# ML estimates for real and hypothetical materials (not simulated directly)

Calculations on a-S₀.₅Ge₀.₃₂Si₀.₁₈ with ML-r2SCAN+rVV10 (remark: a learned potential made the glass) yield a Young modulus of 27 GPa. With ML-r2SCAN, we obtain for rhombohedral Gd₄Dy₄Se₉O₃ (space group R-3) (temperature: 300) a direction-averaged phonon thermal conductivity of the isotopically pure crystal at room temperature from the Boltzmann transport equation with r2SCAN of 1.2 W m⁻¹ K⁻¹. With ML-r2SCAN+rVV10, we obtain for monoclinic Ni₂P₂O₇ (space group C2/c) a formation energy per atom of -2.0 eV per atom. Calculations on a-Co₀.₅₃B₀.₄₇ with ML-r2SCAN (remark: a learned potential made the glass) yield a mass density of 7.4 g/cc.